# Surrogate-model predictions for possibly hypothetical materials

[ML-r²SCAN] RaPb3O4 in No. 190: average LTC at 300 K excluding isotope scattering, from r2SCAN Boltzmann transport calculations = 1.63 W/(m K)
[ML-r²SCAN] TlGa7Hg8Te4S12 in Pm, at 300 K: κL (isotopically pure) = 0.39 W/(m K)
[ML-r²SCAN] BaGeV2O8 in No. 147, at 300 kelvin: κL (isotopically pure) = 2.18 W/(m K)
[ML-r²SCAN] SrCa2NiO4 in No. 166, temperature: 300: average LTC at 300 K excluding isotope scattering, from r2SCAN Boltzmann transport calculations = 6.7 W/(m K)
[ML-r²SCAN+rVV10] NaSr20Al3Ge4Se20 in No. 14: average LTC at 300 K excluding isotope scattering, from r2SCAN Boltzmann transport calculations = 2.08 W/(m K)
[ML-r²SCAN] Pb2SbF7 in No. 36, at 300 kelvin: κL (isotopically pure) = 0.69 W/(m K)
[ML-r²SCAN] yttrium scandate (YScO3) in No. 62, at 300 kelvin: κL (isotopically pure) = 3.9 W/(m K)
[ML-r²SCAN+U] TiSO3 in R-3, at 300 K: κL (isotopically pure) = 6.2 W/(m K)
[ML-r²SCAN+U] Cu4Co3RhO8 in R-3m, at 300 K: κL (isotopically pure) = 68 W/(m K)
[ML-r²SCAN+rVV10] Sn3PIrSeO6 in No. 62, at 300 kelvin: κL (isotopically pure) = 1.04 W/(m K)
[ML-r²SCAN] NaY3Lu6Ag2O12 in No. 18, at 300 kelvin: κL (isotopically pure) = 3.6 W/(m K)
[ML-r²SCAN+rVV10] Si15As11 in P2/m, at 300 K: κL (isotopically pure) = 24.2 W/(m K)
[ML-r²SCAN] K4Gd2Mg2BeO9 in No. 5, at 300 kelvin: κL (isotopically pure) = 2.82 W/(m K)
[ML-r²SCAN] KLi3Mg2Ge2O8 in No. 35: average LTC at 300 K excluding isotope scattering, from r2SCAN Boltzmann transport calculations = 3.6 W/(m K)
[ML-r²SCAN+rVV10] InAu2N3 in No. 33: average LTC at 300 K excluding isotope scattering, from r2SCAN Boltzmann transport calculations = 17.5 W/(m K)
[ML-r²SCAN] CuInGe2P4 in No. 7: average LTC at 300 K excluding isotope scattering, from r2SCAN Boltzmann transport calculations = 25.0 W/(m K)